Task: estimate the ML-r2SCAN result for Ga$_3$Sb$_2$S$_2$ (space group C2/m, monoclinic).
Answer: imaginary part of the dielectric constant due to interband transitions at 1.25 eV 5.88

Task: estimate the ML-r²SCAN+rVV10 result for C$_{24}$H$_{22}$Cl$_2$BeHf$_6$O$_2$ (space group P-1, triclinic).
Answer: slope of E$_g$ versus pressure -92 meV/GPa